Estimated by a model fitted to DFT

* Rh(110) on Bi$_2$Te$_3$(0001): estimated r²SCAN+rVV10 (remark: this method failed a lab check: work of separation) W$_{sep}$ 2.3 J m-2
* P42/mnm MoO2(001) on I4/m Nb4N5(001): estimated r²SCAN+rVV10 W$_{sep}$ 2.38 J m-2
* LaRh(010) on ZrPtGe(001): estimated r²SCAN+rVV10 W$_{sep}$ 2.53 J m-2
* LaSF(001) on BaMg$_2$Sb$_2$(0001): estimated r²SCAN+rVV10 W$_{sep}$ 0.75 J m-2
* NbP(001) on Sr$_2$Si(100): estimated r²SCAN+rVV10 (remark: this method failed a lab check: work of separation) W$_{sep}$ 2.17 J m-2
* MnAs(10$\bar{1}$0) on BaPdS$_2$(110): estimated r²SCAN+rVV10 (remark: this method failed a lab check: work of separation) W$_{sep}$ 0.64 J m-2
* Cmcm LaRh(001) on Imm2 Cu2GeTe3(121): estimated r²SCAN+rVV10 W$_{sep}$ 2.25 J m-2
* ScPt(110) on ZrIr$_3$(110): estimated r²SCAN+rVV10 W$_{sep}$ 4.35 J m-2